Approximate values from a learned model for known or invented materials

* AgGaHg2Te4 (I-42m), K atom occupying a Hg lattice site (K_Hg), at the chemical potential limit most favorable to the defect: ML-r²SCAN+rVV10 with HSE06 band edges (remark: further charges may be stable) ΔHf (EF = E_VBM + Eg/2) 1.4 eV